Estimates, from a fitted model

Columns: ML-estimated elastic stiffness c_33 [GPa]; ML-estimated Young modulus [GPa]; ML-estimated Debye temperature θ_D [K]; ML-estimated nanoindentation hardness [gigapascals]; ML-estimated bulk modulus K [GPa]
Al2Cl9Rb3 = 25.4 14 160 0.60 11
La1.74Sr0.26CuO4 (I4/mmm) = 254 190 420 7.0 140
MnGaO3 = 298 220 550 13.3 200
Zr0.41Hf0.59Se2 (P-3m1) = 40.7 56 200 1.78 35
Ba2FeH2Mo6O22 = 73 63 310 3.76 56
N3NbNi2 = 437 250 500 11.2 220
Al2B2CLu (I4/mmm) = 310 260 560 12.4 160
Co3Si6Au = 342 200 460 9.8 170
Al2Si2Pt = 257 170 410 8.9 140
Ag4BrGd2Sn2 (I4/mmm) = 96 63 180 1.90 63
CePS4 = 67 52 270 2.31 43
HoAg2B2Ru = 243 180 330 7.8 150
Ni0.982Mn0.018Se2C2 (P-3m1) = 51 35 200 3.20 24
Al2As2K2S7 = 30.3 25 220 1.09 18
K3CoCl5 = 32.4 22 210 0.71 19
FHNi = 127 100 440 3.55 80